Output of a DFT surrogate for materials that may not exist.

Calculations on Y₁₄V₉FeCo₇N₃₁ in R3m with ML-r²SCAN yield a plasma energy in r2SCAN of 1.09 eV.
Calculations on a-Si–B–Ba–O–N (24.5 at.% Si, 9.6 at.% B, 4.2 at.% Ba, 50 at.% O and 11.7 at.% N) with ML-r2SCAN+rVV10 (remark: a learned potential made the glass) yield a formation energy of -2.52 eV/atom.
With ML-r²SCAN, we obtain for Pd₇Zn(001) surface in C2/m a surface energy of 1.66 J/m2.
Calculations on the interface of GaAs₁₋ₓSbₓ (x = 0.875) with InP on a (110) InP substrate with ML-HSE06 with spin–orbit coupling (remark: this method failed a lab check) yield an electron barrier from the first layer into the second of -0.37 eV.
Calculations on Sb migration by the interstitial mechanism in CdGa4Sb4Te in R3m (charge: 1, path: the easiest) with ML-r2SCAN on a learned potential's paths yield a migration barrier of 0.37 eV.
With ML-r2SCAN+rVV10 with HSE06 band edges, we obtain for a film of La₂O₃(011̄1) (P3̄m1) on HoN(100) (Fm3̄m), fit 2 (remark: 4f levels left out) a valence offset (film less substrate) of -2.56 eV.
Calculations on a Ti₃Si gate electrode on amorphous Al₂O₃ with ML-r²SCAN (remark: a learned potential made the glass) yield a unrelaxed work of separation of 2.84 J/m².
With ML-r2SCAN+rVV10 with HSE06 band edges, we obtain for Fm-3m BaSe(100) on P63mc CdS(10-10), fit 2 a valence offset (film less substrate) of 0.27 eV.
With ML-r2SCAN+rVV10, we obtain for the ZrRu(100) (Pm3̄m)/Mo₅Ge₃(110) (I4/mcm) interface (remark: this method failed a lab check) a work of separation of 4.64 J/m².
With ML-r2SCAN+rVV10, we obtain for La₅BiSb₄ in R3̄m a plasma frequency of 1.04 eV.
With ML-r2SCAN+rVV10, we obtain for P42/nmc ZrO2(100) on P2/c YTaO4(001) (remark: this method failed a lab check) a work of separation of 1.75 J/m².
With ML-r2SCAN+U, we obtain for Na2MnP5O15 in P21/m (at 300 K) an isotopically pure lattice thermal conductivity of 1.22 W/(m K).